To the reader: each result here is what a machine-learned model estimates the named functional would give, not a calculation or measurement. Some random noise has been added.

Estimated HSE06 binding energy (drop in energy from two distant neutral defects to one neutral pair) for a defect pair in SiGe with Ta on the Ge sublattice next to Sr occupying one Si site: 2.84 eV.
Method: estimated HSE06; property: pair binding energy (neutral charge states, negative if unbound); structure: a pair of adjacent defects in Cu2O (Pn-3m) comprising the O vacancy and Ta on the Cu sublattice; value: about 0.4 eV.
For one vanadium atom in place of a host Be atom and an extra Na atom between lattice sites side by side in wurtzite BeO, estimated HSE06 gives the pair stabilization energy (energy saved by combining two neutral defects into a neutral complex) as about 0.3 eV.
The estimated r2SCAN result for the interfacial work of separation of the interface between Cd(0001) and FeSi-type RhSi(001) containing 11.0 O atoms per square nanometre (remark: not checked against measurements) is 0.5 J/m2.
Q: What is the estimated HSE06 total cluster binding energy for the BiSn2V complex in germanium (remark: all defects neutral)? A: 2.6 eV.
We report the estimated r2SCAN interface segregation energy (lowest-energy interface site minus semiconductor bulk site) for one F atom in an interstitial position sitting between the Ti2Cu3 film and the Si(110) surface (remark: an idealized interface) as -1.2 eV.
For a single Ni interstitial and an extra vanadium atom between lattice sites on neighbouring sites in zinc-blende GaP, the pair binding strength (energy by which the neutral pair lies below its separate neutral constituents) at the estimated HSE06 level of theory is about 0.9 eV.
The estimated HSE06 prediction for the defect binding energy (pair and separate parts all uncharged, positive means bound) of the nearest-neighbour configuration of the Hf_i defect and one Cl atom in place of a host O atom in α-Al2O3 is about -1.8 eV.
The estimated r2SCAN functional places the dopant segregation energy (positive if the dopant prefers the semiconductor interior to every interface site) for the Ni_i defect at the buried interface of LaSn3-covered Si(001) (remark: an idealized interface) at -1.43 eV.
Estimated HSE06 | silicon with Br on the Si sublattice sitting right next to the Ru interstitial (remark: all defects neutral) | defect-defect binding energy | about 2.0 eV
Estimated HSE06 puts the pairwise binding energy for the Sc interstitial and Bi at a site normally held by F in adjacent positions in the CaF2 (Fm-3m) lattice (remark: all defects neutral) at 2.98 eV.
